Estimated by a model fitted to DFT

crystal	space group	case	functional	remark	result
monoclinic HfO2	P21/c	complex of C substituting for O and a single Li atom replacing Hf at nearest-neighbour separation	ML-HSE06	shallow levels aren't counted	+5/+3 ionization level above the VBM 1.29 eV
wurtzite GaN	P63mc	Sc on Ga's site next to Sr on Ga's site	surrogate HSE06	-	binding energy associated with Sc_Ga(0) + Sr_Ga(0) → Sc_Ga–Sr_Ga(0) 0.06 eV
α-Al2O3	-	Sn_Al substitution beside a Be_Al substitution	ML-estimated HSE06	shallow levels aren't counted	thermodynamic charge transition level (+1/0) from the valence band 0.69 eV